Rough figures, taken from calculations and perturbed at random

When fluorine replacing a sulfur atom in bulk 2H-MoS2 is calculated with approximate HSE06, the thermodynamic 0/-1 level above the valence band is 0.96 eV.